- Ca4Mg8As6Se3 (I-42d, No. 122): ML-DFT-HSE06 estimated E_g 2.2 eV
- Pd5W(NbO4)6 (P63, No. 173): ML-r2SCAN+U estimated E_g 0.6 eV
- Pd2AgGa8 (P-3m1, No. 164): ML-DFT-r2SCAN G 23 GPa
- interface of AlN with In0.125Al0.5625Ga0.3125N, strained to GaN (0001): ML-HSE06 + SOC (remark: this method failed a lab check) conduction-band offset (In0.125Al0.5625Ga0.3125N minus AlN) -1.2 eV
- AlAs0.9375Sb0.0625/In0.5Al0.5As on InP(001): ML-HSE06 + SOC (remark: this method failed a lab check) valence-band offset (AlAs0.9375Sb0.0625 minus In0.5Al0.5As) 0.0 eV
- BeI2 (I-43m): ML-PBE0 ε(0) 4.6
- K2Pa2O5F2 (Iba2, No. 45): ML-DFT-r2SCAN electron effective mass 20 m₀
- crystalline Ti3Zn on amorphous ZrO2 with 4.5 O/nm² between them: ML-DFT-r2SCAN (remark: a learned potential made the glass) work per unit area to separate the interface without relaxation 4.2 J/m^2
- amorphous Si70Sc17Y13 oxide: ML-DFT-r2SCAN (remark: a learned potential made the glass) energy of formation (E_form) -3.1 eV atom⁻¹
- Zn47CuGe48 (Pm, No. 6): ML-DFT-r2SCAN estimated E_g 0.0 eV
- MgTiIrAl (F-43m, No. 216), point defect Cr(Al): ML-DFT-HSE06 (remark: further charges may be stable) (0/−1) acceptor level above the valence band 0.6 eV
- amorphous Sn49Al35In16 oxide: ML-r2SCAN+rVV10 (remark: a learned potential made the glass) mass density ρ_m 5.7 g/cm³
- Sr3Cd2In3 (Cmcm), (010) surface: ML-RPBE H adsorption energy (RPBE) 0.0 eV
- LiH(100)/TiO2(101) [I41/amd] heterojunction: ML-r2SCAN+rVV10 with HSE06 band edges valence-band offset (LiH minus TiO2) 2.4 eV
- SrGaWO5 (C2/c, No. 15): ML-DFT-HSE06 estimated E_g 1.2 eV
- BaSr2MgSi2O8 (P-3m1, No. 164), point defect Al(Mg), in the growth that favours it most: ML-r2SCAN with HSE06 band edges (remark: further charges may be stable) defect formation energy at mid-gap -0.2 eV